Surrogate-model predictions

Q: What does ML-estimated r²SCAN+rVV10 give for tetragonal ZnSnAs$_2$ (101) on cubic GaSb (110)?
A: The work of separation is 0.77 J m⁻².

Q: What does ML-estimated r²SCAN+rVV10 give for cubic PdCu$_3$ (100) on monoclinic Sr$_2$B$_2$O$_5$ (001) (remark: this method failed a lab check: work of separation)?
A: The work of separation is 0.94 J m⁻².

Q: What does ML-estimated r²SCAN+rVV10 give for Im-3m Li(110) on Pm-3m KTaO3(110) (remark: this method failed a lab check: work of separation)?
A: The work of separation is 1.56 J m⁻².

Task: estimate the ML-estimated r²SCAN+rVV10 result for inverse perovskite Ti$_3$InN (100) on hexagonal ZrNi$_3$ (10$\bar{1}$0).
Answer: work of separation 3.99 J m⁻²

Task: estimate the ML-estimated r²SCAN+rVV10 result for Fd-3m ZnGa2O4(111) on I4/m Ba2CaWO6(101).
Answer: work of separation 2.95 J m⁻²

Q: What does ML-estimated r²SCAN+rVV10 give for Fm-3m Fe3Si(111) on Cmcm SrSn(010)?
A: The work of separation is 1.59 J m⁻².

Task: estimate the ML-estimated r²SCAN+rVV10 result for 413 MAX phase AlTi$_4$N$_3$ (0001) on B3 AlSb (100) (remark: this method failed a lab check: work of separation).
Answer: work of separation 2.89 J m⁻²

Q: What does ML-estimated r²SCAN+rVV10 give for orthorhombic InS (100) on tetragonal ThOSe (001)?
A: The work of separation is 0.44 J m⁻².

Q: What does ML-estimated r²SCAN+rVV10 give for Im-3m Na(110) on I-42d CuGaSe2(101) (remark: this method failed a lab check: work of separation)?
A: The work of separation is 1.17 J m⁻².

Q: What does ML-estimated r²SCAN+rVV10 give for cubic TbHg (110) on pyrochlore-type La$_2$Zr$_2$O$_7$ (110) (remark: this method failed a lab check: work of separation)?
A: The work of separation is 1.22 J m⁻².

Q: What does ML-estimated r²SCAN+rVV10 give for C2/m Al2O3(100) on Cmc21 Rb2Se3(010)?
A: The work of separation is 0.42 J m⁻².

Q: What does ML-estimated r²SCAN+rVV10 give for tetragonal Ta$_2$B (101) on hexagonal MoSe$_2$ (0001) (remark: this method failed a lab check: work of separation)?
A: The work of separation is 1.41 J m⁻².

Q: What does ML-estimated r²SCAN+rVV10 give for Nb (110)/RuB$_2$ (210) (remark: this method has passed no lab check, and failed one on pairs that react)?
A: The work of separation is 4.55 J m⁻².

Q: What does ML-estimated r²SCAN+rVV10 give for ζ-Fe2N-type V$_2$C (110) on cubic ScB$_{12}$ (110)?
A: The work of separation is 6.65 J m⁻².

Task: estimate the ML-estimated r²SCAN+rVV10 result for rutile-type RuO$_2$ (100) on Mn5Si3-type Ti$_5$Si$_3$ (10$\bar{1}$0).
Answer: work of separation 5.72 J m⁻²

Q: What does ML-estimated r²SCAN+rVV10 give for orthorhombic SrCaSi (100) on orthorhombic TcP$_3$ (100)?
A: The work of separation is 1.44 J m⁻².

Q: What does ML-estimated r²SCAN+rVV10 give for hexagonal SrAg$_5$ (0001) on rhombohedral CaCO$_3$ (0001) (remark: this method failed a lab check: work of separation)?
A: The work of separation is 0.69 J m⁻².

Q: What does ML-estimated r²SCAN+rVV10 give for tetragonal CuAu (101) on tetragonal ZnF$_2$ (110) (remark: this method failed a lab check: work of separation)?
A: The work of separation is 0.63 J m⁻².

Task: estimate the ML-estimated r²SCAN+rVV10 result for tetragonal CdSnAs$_2$ (110) on orthorhombic ZnCl$_2$ (010).
Answer: work of separation 0.57 J m⁻²

Task: estimate the ML-estimated r²SCAN+rVV10 result for Cu$_3$Au (111)/WSi$_2$ (110) (remark: this method has passed no lab check, and failed one on pairs that react).
Answer: work of separation 3.16 J m⁻²

Q: What does ML-estimated r²SCAN+rVV10 give for Fd-3m LaPt2(111) on P63/mmc Os(10-11)?
A: The work of separation is 3.97 J m⁻².

Task: estimate the ML-estimated r²SCAN+rVV10 result for CuPd (110)/Y$_2$SiO$_5$ (001) (remark: this method failed a lab check: a work of adhesion's change between two substrates).
Answer: work of separation 1.06 J m⁻²

Task: estimate the ML-estimated r²SCAN+rVV10 result for orthorhombic Sr$_2$Ta$_2$O$_7$ (010) on tetragonal BiOCl (001).
Answer: work of separation 0.38 J m⁻²

Q: What does ML-estimated r²SCAN+rVV10 give for monoclinic Co$_2$Al$_9$ (101) on trigonal CaMg$_2$Bi$_2$ (0001) (remark: this method failed a lab check: work of separation)?
A: The work of separation is 1.44 J m⁻².

Task: estimate the ML-estimated r²SCAN+rVV10 result for Pm-3m YbHg(100) on Fm-3m Ag(111).
Answer: work of separation 2.22 J m⁻²

Q: What does ML-estimated r²SCAN+rVV10 give for orthorhombic WTe$_2$ (001) on cubic LaSn$_3$ (110)?
A: The work of separation is 0.65 J m⁻².

Task: estimate the ML-estimated r²SCAN+rVV10 result for Fd-3m C(111) on I-42d CuAlS2(110).
Answer: work of separation 1.68 J m⁻²

Task: estimate the ML-estimated r²SCAN+rVV10 result for cubic TmAu (100) on tetragonal Ti$_2$N (111).
Answer: work of separation 3.3 J m⁻²

Task: estimate the ML-estimated r²SCAN+rVV10 result for hexagonal NbAu$_2$ (11$\bar{2}$0) on orthorhombic Sb$_2$Se$_3$ (100) (remark: this method failed a lab check: work of separation).
Answer: work of separation 1.68 J m⁻²

Task: estimate the ML-estimated r²SCAN+rVV10 result for FeB-type ZrGe (010) on tetragonal PdHg (110).
Answer: work of separation 2.17 J m⁻²

Q: What does ML-estimated r²SCAN+rVV10 give for B2 YbIn (110) on tetragonal CuGaS$_2$ (101) (remark: this method failed a lab check: work of separation)?
A: The work of separation is 1.61 J m⁻².

Task: estimate the ML-estimated r²SCAN+rVV10 result for orthorhombic TiSi (210) on Mn5Si3-type Ti$_5$Si$_3$ (10$\bar{1}$0).
Answer: work of separation 3.35 J m⁻²